Estimates, from a fitted model

For each compound: ML-estimated highest phonon frequency [cm-1]; ML-estimated melting point [K]; ML-estimated heat of formation [eV per atom]; ML-estimated shear modulus μ [GPa]
PrCoWSe5, 280 1350 -0.9 25.9
Ca4BiAs5O18, 910 1382 -2.1 37.3
LuY(FeO3)2, 670 1972 -2.8 83
CsIn3F10, 590 1146 -2.8 25.2
Cs3VSe4, 370 1031 -1.2 6.0
CrAsS4, 470 936 -0.43 19.8
AsMnSe3 (space group R-3), 300 922 -0.42 18.1
Mg2FeSe3F24, 810 389 -2.2 9.2